Estimates, from a fitted model

# ML-estimated bandgap [electron volts]
Cs0.6K0.4ClO3, 7.76
Li$_{2}$Mg$_{2}$Te$_{3}$O$_{12}$, 4.14
Tb$_{0.1}$Bi$_{8.9}$S$_{6}$O$_{7.5}$, 1.34
CrYTeO6, 2.87
Nb$_{0.3}$V$_{0.7}$O$_{2}$, 0.74
Se$_{0.8}$S$_{0.2}$, 1.96
Na$_{0.83}$Li$_{0.17}$VO$_{3}$, 2.87
LiTa$_{0.01}$Nb$_{0.99}$O$_{3}$, 3.90
Ge$_{0.92}$Sn$_{0.08}$S, 1.53
Mn$_{4}$Ta$_{6}$N$_{12}$S, 1.60
TiIn$_{1.6}$Fe$_{0.4}$O$_{5}$ (Cmcm, No. 63), 2.57
InSnSbSe, 0.27
Gd2Sn1.7Ge0.3O7, 4.97
Sr$_{3}$V$_{3}$AsO$_{12}$, 2.90
Cs$_{0.08}$In$_{2}$Cu$_{0.92}$AgSe$_{4}$, 1.08
Cd$_{0.99}$Ca$_{0.01}$O, 2.51
P4/nmm ScOCl, 5.75
LiAlZnO3, 5.33
Ca2SmOsSe6, 0.66
CeSbO$_{4}$, 3.03
KNaSe$_{0.9}$S$_{0.1}$, 2.65
Sr$_{1.86}$La$_{0.14}$FeSbO$_{6}$ (C2/m, No. 12), 2.35
In$_{0.99}$Cd$_{0.01}$Sb$_{0.99}$Te$_{0.01}$, 0.29
CaCe$_{2}$CoO$_{5}$, 2.16
Tl$_{2}$Ag$_{2}$SnS$_{4}$ (Ibam, No. 72), 1.90
K$_{2}$CdGeTe$_{4}$, 1.37
Sn$_{0.9}$Si$_{0.1}$Te, 0.33
ZnIn2Se3.39Te0.61, 1.73
Ca$_{0.5}$Ba$_{0.5}$Zn$_{2}$N$_{2}$, 1.69
V$_{3}$Bi$_{0.9}$Gd$_{0.1}$Pb$_{3}$O$_{12}$, 2.59
Cu$_{0.98}$V$_{0.02}$O, 1.55
LiCl$_{0.94}$Br$_{0.06}$, 8.72